Estimated by a model fitted to DFT

Task: estimate the estimated r2SCAN result for Cd substituting Si and migrating via a Si vacancy with charge -4 in SiC (4H).
Answer: hopping barrier for long-range diffusion 3.47 eV